crystal	method	remark	Schottky barrier Φ_n [eV]
Nb3Ir/O-terminated diamond(110) stack	ML-r²SCAN with HSE06 band edges	this method failed a lab check	3.40
TaAl3 on 6H-SiC(000-1)	ML-r²SCAN with HSE06 band edges	this method failed a lab check	2.04
LaSe/CdS(0001) stack	ML-r²SCAN with HSE06 band edges	this method failed a lab check	-0.26
HfB2/AlGaN2(000-1) stack	ML-r²SCAN with HSE06 band edges	this method failed a lab check	1.34
Sc3CoC4/Si(111) stack, with segregated Au	ML-r²SCAN with HSE06 band edges	this method failed a lab check	0.46
RhSb/AlN(0001) stack	ML-r²SCAN with HSE06 band edges	this method failed a lab check	2.20
Cu2As on ZnO(10-10)	ML-r²SCAN with HSE06 band edges	this method failed a lab check	0.17
Pd2Si/GaAs(001) stack	ML-r²SCAN with HSE06 band edges	this method failed a lab check	0.75
ScZn/GaN(000-1) stack	ML-r²SCAN with HSE06 band edges	this method failed a lab check	0.35
YZn/O-terminated diamond(001) stack	ML-r²SCAN with HSE06 band edges	this method failed a lab check	4.11
Zr3Ir/Si(111) stack	ML-r²SCAN with HSE06 band edges	this method failed a lab check	0.28
NbIr/InGaAs2(110) stack	ML-r²SCAN with HSE06 band edges	this method failed a lab check	-0.13